Estimates, from a fitted model

For each compound: ML-estimated energy gap [electron volts]; ML-estimated T_m [K]; ML-estimated thermal conductivity κ [W/(cm K)]
La4V5Co2S13 | 0.18, 1623, 0.0140
cubic Cs₀.₉₄Rb₀.₀₆Tl₀.₈₄Cl₃ (Fm3̄m) | 2.53, 690, 0.00491
Al₀.₁₈In₀.₈₂P | 1.84, 1333, 0.115
K₂Sn₃Ba₃O₉F₂ | 3.88, 1672, 0.0209
Tm(NaTe)₃ | 2.00, 1193, 0.0107
Ag₆PbBi₆Se₆S₇ | 0.57, 1015, 0.00330
Ho₂Si₂S₇ | 3.09, 1466, 0.0161
Ge₀.₉₉Sn₀.₀₁O₂ | 4.66, 1418, 0.333